Rough figures, taken from calculations and perturbed at random.

If you need the site energy when replacing aluminum in the second atomic layer of In₀.₅Al₀.₅As, with the main interface site taken as zero for Zn_Al or Zn_In at the In₀.₅Al₀.₅As/InP(001) interface (2D concentration of 1.43×10¹⁴ atoms per cm²), approximate r²SCAN gives -0.02 eV.
The approximate HSE value of the transition level ε(0/-) measured from the VBM for Y on Hf's site in HfZrO4 (Pc, an ordered alloy) is 0.46 eV.
In approximate HSE, the bulk-to-interface segregation energy ΔE_seg (Al₀.₅Ga₀.₅As bulk reference) associated with interfacial As-site Sb in the Al₀.₅Ga₀.₅As/GaAs(001) heterostructure (2D concentration of 1.56×10¹⁴ atoms per cm²) is -0.07 eV.
The dopant energy in bulk In₀.₅Ga₀.₅As relative to bulk InP obtained with approximate r²SCAN for Zn in place of Ga or In at the interface of In0.5Ga0.5As on InP(001) (1.43×10¹⁴ per cm²) is about -0.19 eV.
Turning to diffusion of oxygen-site carbon via oxygen vacancies in wurtzite ZnO (No. 186, neutral charge state), the approximate r²SCAN migration barrier in all three dimensions amounts to 1.92 eV.
The approximate HSE value of the bulk-to-interface segregation energy ΔE_seg (GaAs bulk reference) for Ge_Al or Ge_Ga at the AlAs/GaAs(001) interface (2D concentration of 1.56×10¹⁴ atoms per cm²) is 0.00 eV.
In this work, the vacancy–solute binding energy (positive values indicate attraction) for diffusion of niobium-site tantalum via niobium vacancies in bcc Nb (No. 229) at the approximate r²SCAN level is -0.03 eV.
With approximate r²SCAN, the metastable transition level ε(3+/2+) measured from the VBM for the C_O–Gaᵢ center in monoclinic Ga₂O₃ is 0.87 eV.
In the approximate r2SCAN+rVV10 with HSE06 band edges description of SnS₂/MoSeS bilayer, the Ec(SnS₂) - Ec(MoSeS) is -0.3 eV.
The short answer is that the approximate r²SCAN upper bound on the migration barrier in the (1 0 0) plane for diffusion of hafnium-site tin via hafnium vacancies in monoclinic HfO₂ (No. 14, 4- charge state) is 2.86 eV.
Property: vacancy–solute binding energy (positive values indicate attraction); system: Mo migration by the vacancy mechanism in Ta (Im-3m, bcc, on Ta's site, paired with a vacancy of Ta); approximate r²SCAN value: about 0.14 eV.
With approximate PBE0, the transition level ε(4+/2+) measured from the VBM for the S_O–Oᵢ center in baddeleyite-type HfO₂ (remark: S_O–O_i(+4) has rearranged away from the named sites; S_O–O_i(+2) has rearranged away from the named sites) is about 1.4 eV.
Applied to the Si_Zr–Ti_Zr center in baddeleyite (ZrO₂) (remark: some electrons of Si_Zr–Ti_Zr(-2) may be the host's own), approximate HSE gives the transition level ε(-/2-) measured from the VBM as 4.32 eV.
Applied to cubic Sc₂O₃(110) contacted by tetragonal Ti₅Se₄(100) (remark: this method failed a lab check: a barrier's change between two metals on one substrate), approximate r2SCAN+rVV10 with HSE06 band edges gives the electron barrier height as about 1.9 eV.
For the Si₀.₇₅Ge₀.₂₅/Si(110) heterojunction with N on an interfacial Ge or Si site (2D concentration of 1.19×10¹⁴ atoms per cm²) (remark: another sort of site lies lower; the alloy is an ordered stand-in), the E(impurity in Si₀.₇₅Ge₀.₂₅) − E(impurity in Si) expected from approximate HSE is -0.20 eV.
